Surrogate-model predictions

HfO2 (Pca21), nearest-neighbour configuration of substitutional S on the O site and Se at a site normally held by O by ML-estimated HSE06 => binding energy for S_O(-1) + Se_O(-2) → S_O–Se_O(-3) 0.57 eV